ML-HSE06 + SOC gives the GaAs₀.₈₇₅P₀.₁₂₅/Al₀.₂₅Ga₀.₇₅As₀.₁₂₅P₀.₈₇₅ heterojunction, strained to GaAs (001) (remark: this method failed a lab check) a VBM of GaAs₀.₈₇₅P₀.₁₂₅ relative to Al₀.₂₅Ga₀.₇₅As₀.₁₂₅P₀.₈₇₅ of 0.35 eV. ML-HSE06 + SOC gives In0.4375Ga0.5625Sb/MgS0.25Se0.6875Te0.0625 on CdSe0.75Te0.25(110) (remark: this method failed a lab check) a VBM of In₀.₄₃₇₅Ga₀.₅₆₂₅Sb relative to MgS₀.₂₅Se₀.₆₈₇₅Te₀.₀₆₂₅ of 2.13 eV. ML-HSE06 + SOC predicts that the In₀.₁₈₇₅Ga₀.₈₁₂₅Sb/GaP heterojunction, strained to InAs (001) (remark: this method failed a lab check) has a VBM of In₀.₁₈₇₅Ga₀.₈₁₂₅Sb relative to GaP of 0.53 eV. ML-HSE06 + SOC gives the In₀.₉₃₇₅Ga₀.₀₆₂₅P₀.₄₃₇₅Sb₀.₅₆₂₅/In₀.₁₈₇₅Ga₀.₈₁₂₅Sb heterojunction, strained to InSb (110) (remark: this method failed a lab check) a VBM of In₀.₉₃₇₅Ga₀.₀₆₂₅P₀.₄₃₇₅Sb₀.₅₆₂₅ relative to In₀.₁₈₇₅Ga₀.₈₁₂₅Sb of -0.28 eV. ML-HSE06 + SOC predicts that the AlAs₀.₂₅Sb₀.₇₅/In₀.₈₇₅Al₀.₁₂₅As heterojunction, strained to InP (001) (remark: this method failed a lab check) has a VBM of AlAs₀.₂₅Sb₀.₇₅ relative to In₀.₈₇₅Al₀.₁₂₅As of 0.23 eV. ML-HSE06 + SOC gives Zn0.6875Cd0.3125S0.75Se0.25/GaAs0.75Sb0.25 on GaAs(001) (remark: this method failed a lab check) a VBM of Zn₀.₆₈₇₅Cd₀.₃₁₂₅S₀.₇₅Se₀.₂₅ relative to GaAs₀.₇₅Sb₀.₂₅ of -1.64 eV. ML-HSE06 + SOC gives the Al₀.₈₁₂₅Ga₀.₁₈₇₅P/GaAs₀.₄₃₇₅P₀.₅₆₂₅ heterojunction, strained to Ge (110) (remark: this method failed a lab check) a VBM of Al₀.₈₁₂₅Ga₀.₁₈₇₅P relative to GaAs₀.₄₃₇₅P₀.₅₆₂₅ of -0.65 eV. ML-HSE06 + SOC predicts that MgSe0.125Te0.875/InAs on ZnTe(001) (remark: this method failed a lab check) has a VBM of MgSe₀.₁₂₅Te₀.₈₇₅ relative to InAs of -0.69 eV.